Estimated by a model fitted to DFT

formula; functional; remark; work of separation [J/m²]
Rh(001) in contact with MgAl₂O₄(001) (spinel structure); ML-estimated r2SCAN+rVV10; this method failed a lab check: a work of adhesion's change between two substrates; 1.21
rhombohedral As(0001) deposited on orthorhombic GeSe(100); ML-estimated r2SCAN+rVV10; this method failed a lab check: work of separation; 0.35
trigonal SrZn₂P₂(0001) deposited on SiO₂(001) [I4̄2d]; ML-estimated r2SCAN+rVV10; -; 1.15
tetragonal Hf₅Te₄(100) deposited on TiO₂(101) [I4₁/amd]; ML-estimated r2SCAN+rVV10; this method failed a lab check: work of separation; 1.05